The (110) surface of PbSe (F-43m) was studied in ML-r²SCAN+rVV10, where its ionization potential equals 4.8 eV. A (110) slab of Ba2Sr2B2N4O (Cm) (from the bulk band edges) was studied in ML-r²SCAN, where its ionization potential equals 3.1 eV.